Estimated by a model fitted to DFT

[ML-predicted r2SCAN+rVV10] cubic TaC (100) grown on tetragonal Hf5Te4 (110): ideal work of separation (W_sep) = 1.39 J/m^2